Crystal  Symmetry  Theory  Reflectivity for light of wavelength 633 nm [%]
tetragonal Au<sub>9</sub>AgIn<sub>2</sub>  P4/mmm  ML-r²SCAN  78.6
tetragonal Tc<sub>2</sub>MoGaBi  P4/mmm  ML-r²SCAN+rVV10  57.1